Estimated by a model fitted to DFT

4H-silicon carbide, hafnium interstitial migration, q=+2
functional: ML-r2SCAN
migration barrier: 2.48 eV